# Machine-learning estimates

## Na in Ru at 400 K
ML-r2SCAN results
free energy of segregation to grain boundaries: -0.99 eV

## Bi dissolved in Co (hcp) at 900 K
ML-r2SCAN results
free energy of segregation to grain boundaries: -0.94 eV

## Tc-doped Cu at 700 K
ML-r2SCAN results
free energy of segregation to grain boundaries: -0.30 eV

## V-doped W at 650 K
ML-r2SCAN results
free energy of segregation to grain boundaries: -0.17 eV